# ML estimates for real and hypothetical materials (not first-principles results)

crystal & space group & system & method & remark & result \\
\hline
cubic BaMoO3 (100)/trigonal SrMg2Sb2 (0001) & - & - & ML-r2SCAN+rVV10 & this method failed a lab check & W_sep 1.41 J/m2 \\
HgBeO2 & No. 1 & - & ML-DFT-r2SCAN & without LO-TO splitting & highest optical phonon frequency at Γ 854 cm^-1 \\
AuCd & No. 221 & - & ML-PBEsol + spin-orbit coupling & - & bulk resistivity at room temperature 7.9 μΩ-cm \\
Ti2PdC & No. 194 & - & ML-DFT-r2SCAN & - & ΔHf -0.76 eV/atom \\
monolayer BiOCl on IrO2(110) & - & - & ML-r2SCAN+rVV10 & - & unrelaxed separation energy per unit area 0.82 J/m2 \\
bismuth telluride & No. 166 & I atom occupying a Te lattice site (ITe), defect formation energy minimized over growth conditions & ML-r2SCAN+rVV10 with HSE06 band edges & further charges may be stable & formation energy for EF in the middle of the band gap 0.45 eV \\
Mn2RhSe4 & Cm & - & ML-DFT-PBEsol & - & ΔHf -0.37 eV/atom \\
Ir19In17Cr25 & No. 25 & - & ML-DFT-r2SCAN & - & bulk modulus B 152 GPa \\
RbThAgPo2Se & No. 12 & - & ML-r2SCAN+rVV10 & - & bulk modulus B 27.0 GPa \\
Zn (0001) contact to ML HfSe2 & - & - & ML-r2SCAN+rVV10 with HSE06 band edges & this method failed a lab check & Schottky barrier height for electrons 0.22 eV \\
monolayer SnO on Pd(100) & - & - & ML-r2SCAN+rVV10 & - & unrelaxed separation energy per unit area 2.52 J/m2 \\
CoGa3 on Ge(111) & - & - & ML-DFT-r2SCAN & - & areal energy density of the interface 0.77 J/m2 \\
lithium thioindate & No. 122 & - & ML-DFT-r2SCAN & - & ΔHf -1.13 eV/atom \\
Mo4N5P91 glass (mass density 2.336 g cm⁻³) & - & - & ML-DFT-r2SCAN & a learned potential made the glass & static k value 17.5 \\
amorphous Zn79Ga13Sn8 oxide & - & - & ML-r2SCAN+rVV10 & a learned potential made the glass & formation energy per atom (E_form) -1.64 eV/atom \\
Mo (110) on baddeleyite-structured ZrO2 (−111) & - & - & ML-r2SCAN+rVV10 & this method failed a lab check & W_sep 1.85 J/m2 \\
4H-SiC with an amorphous Ga0.9Be0.1O1.05N0.26 overlayer & - & - & ML-r2SCAN with hybrid band edges & a learned potential made the glass; this method failed a lab check & conduction band step from 4H-SiC to Ga0.9Be0.1O1.05N0.26 -1.05 eV \\
Mg4Ni5Bi4 & No. 160 & vacancy-mediated Bi self-diffusion, path: the easiest & ML-r2SCAN+rVV10 on a learned potential's paths & - & migration barrier 1.22 eV \\
Hf5Sn3/BAs (001) interface & - & - & ML-r2SCAN with HSE06 band edges & this method failed a lab check & Schottky barrier height for electrons 1.12 eV \\
Na2HgSiTe3Se & No. 8 & - & ML-DFT-r2SCAN & - & high-frequency dielectric constant ε∞ (r2SCAN) 6.80 \\
junction between β-AlGaO3 and β-Al0.75In0.5Ga0.75O3 on β-Al0.25Ga1.75O3(010) & - & - & an ML model of a dielectric-dependent hybrid + spin-orbit coupling & this method failed a lab check & valence band step from β-Al0.75In0.5Ga0.75O3 to β-AlGaO3 -0.07 eV \\
MnCoCu4Ni4 (101) surface & No. 129 & - & ML-DFT-r2SCAN & - & specific surface energy 2.18 J/m2 \\
TiZr5C6 & C2/m & (001) surface & ML-DFT-r2SCAN & - & vacuum work function 3.17 eV \\
trigonal Ti2O (01-11) on post-perovskite CaPtO3 (001) & - & - & ML-r2SCAN+rVV10 with HSE06 band edges & this method failed a lab check & Schottky barrier height for electrons 1.63 eV \\